Calculated results with some random noise added

approximate HSE06 predicts that a complex of N on the O site and Y on the Hf site in monoclinic HfO2 in P21/c (remark: the host may rearrange around N_O–Y_Hf(+5); N_O–Y_Hf(+5) may not be converged; N_O(+5) may not be converged) has a binding energy (attraction positive) for N_O(+5) + Y_Hf(0) → N_O–Y_Hf(+5) of 1.24 eV. approximate HSE06 predicts that As on N's site next to Li on Ga's site in hexagonal GaN (remark: As_N–Li_Ga(+2) can rearrange into a lower defect; As_N–Li_Ga(+2) has rearranged away from the named sites; As_N–Li_Ga can rearrange into a lower defect) has a +2/+1 level below the conduction band minimum of 2.42 eV. approximate HSE06 gives a vacancy of O next to a vacancy of O in α-quartz GeO2 in P3121 a binding energy (positive if they attract) (v_O(0) + v_O(0) + e⁻ → v_O–v_O(-1)) of 0.45 eV. approximate HSE06 gives Si on In's site next to a vacancy of In in bixbyite In2O3 in Ia-3 a charge-neutral pair binding energy of 1.82 eV. approximate r2SCAN predicts that Ag on interstitial sites, q = 0 in HfSiO4 in I41/amd (zircon-type, unpaired electrons: 1) has a migration barrier (along [0 0 1]) of 0.26 eV. approximate r2SCAN predicts that the Cu_Pt–V_Pt complex in fcc Pt has a migration enthalpy (in all three dimensions) of 1.58 eV. approximate HSE06 gives the F interstitial and the Zn_Si substitutional defect on neighbouring sites in c-Si a binding energy, neutral complex from neutral partners of 2.31 eV. approximate HSE06 predicts that the Mg_Al substitutional defect adjacent to Mg substituting for Al in wurtzite AlN in P63mc has a ε(0/-1) above the valence band maximum of 0.4 eV. approximate HSE06 gives the Sn_In-V_In complex in InGaZnO4 in P2/m (an ordered alloy) (remark: the host may rearrange around v_In(0)) a binding energy (positive if they attract) (between neutral defects) of 1.86 eV. approximate HSE06 predicts that Na substituting for Cd beside Na on the Cd site in zinc-blende CdTe in F-43m (remark: a lower state of Na_Cd–Na_Cd(0) may be missing) has a charge-neutral pair binding energy of 1.05 eV. approximate HSE06 predicts that substitutional Ga on the Al site as a nearest neighbour of one N atom in place of a host O atom in α-Al2O3 has a pair binding energy at total charge +2 of 0.02 eV. approximate HSE06 predicts that a nearest-neighbor pair of Si in place of one Hf atom and a Ga atom occupying a Hf site in HfZrO4 in Pc (an ordered alloy) (remark: the host may rearrange around Ga_Hf–Si_Hf(+1)) has a binding energy of the pair in charge state +1 of 0.46 eV. approximate r2SCAN gives H(i) in Mo in Im-3m (bcc) a rate-limiting migration barrier (in all three dimensions) of 0.18 eV. approximate HSE06 gives As replacing a Si atom paired with a V_C vacancy in 4H-SiC an energy gain upon As_Si(+1) + v_C(-1) → As_Si–v_C(0) of 2.51 eV. approximate HSE06 gives the Si_B-V_N pair in c-BN (remark: v_N can rearrange into a lower defect) a reaction energy gain for Si_B(-1) + v_N(-1) → Si_B–v_N(-2) of 7.35 eV. approximate HSE06 predicts that W at a Mo site beside C substituting for S in bulk 2H-MoS2 (remark: at or just beyond a band edge in HSE06) has a -1/-2 level, VBM-referenced of 1.49 eV. approximate HSE06 gives the nearest-neighbour configuration of one N atom in place of a host O atom and Ga at a site normally held by Zr in monoclinic ZrO2 a ε(+2/-2) − E_V of 2.24 eV. approximate HSE06 predicts that As on the Si sublattice immediately neighbouring interstitial O in α-quartz SiO2 in P3221 has a +1/0 thermodynamic level (from VBM) of 2.66 eV. approximate r2SCAN predicts that migration of interstitial Mg in Sc2O3 in Ia-3 (bixbyite, charge +2) (remark: 1 of the search's elastic bands or relaxations gave no result, which could hide a lower path) has a hopping barrier for long-range diffusion (in all three dimensions) of 2.12 eV. approximate HSE06 gives Mo substituting for W paired with the Se vacancy in bulk 2H-WSe2 a pair binding energy at total charge 0 of -0.36 eV. approximate r2SCAN predicts that interstitial Br diffusion in AlAs in F-43m (zinc-blende, charge -1) has a migration energy (in all three dimensions) of 1.02 eV. approximate r2SCAN predicts that diffusing Co interstitials in the +2 charge state in ZnO (wurtzite, unpaired electrons: 3) has a migration enthalpy (within the (0 0 1) plane) of 0.38 eV. approximate HSE06 gives substitutional calcium on the lanthanum sublattice paired with hafnium substituting for aluminum in rhombohedral LaAlO3 a complex binding energy for total charge 0 of 0.56 eV. approximate HSE06 predicts that substitutional Na on the Mg site immediately neighbouring N on the O sublattice in MgO in Fm-3m has a binding energy of the pair in charge state -2 of -1.42 eV. approximate HSE06 gives Hf on Ga's site next to Si on Ga's site in monoclinic Ga2O3 a binding energy associated with Hf_Ga(+1) + Si_Ga(+1) → Hf_Ga–Si_Ga(+2) of -0.09 eV. approximate HSE06 gives B on the Si site paired with P on the Si site in Si2N2O in Cmc21 a +1/0 charge-state transition energy above the VBM of 0.64 eV. approximate r2SCAN predicts that vacancy-assisted diffusion of substitutional vanadium on Rh sites in fcc Rh in Fm-3m has an energy barrier for three-dimensional migration of 1.49 eV. approximate r2SCAN predicts that the +3 state of interstitially diffusing Al in zinc-blende BAs has a kinetic barrier to long-range diffusion (in all three dimensions) of 1.78 eV. approximate r2SCAN gives interstitial As diffusion in La2O3 in P-3m1 (hexagonal, charge -1) (remark: The lowest form's or the saddle's largest moves, in the smaller cell and then in HSE06, add up to over 0.8 Å, so HSE06's value is less sure) a migration energy (within the (0 0 1) plane) of 0.22 eV. approximate r2SCAN predicts that Mg_i^+2 in SrTiO3 (tetragonal) has a migration energy (in all three dimensions) of 0.07 eV. approximate HSE06 gives the nearest-neighbour pair of the F_i defect and Y occupying one Ca site in fluorite CaF2 (remark: the host may rearrange around Y_Ca–F_i(-2); the host may rearrange around Y_Ca(-1)) a binding energy (Fermi level at the conduction band's bottom) of 0.19 eV.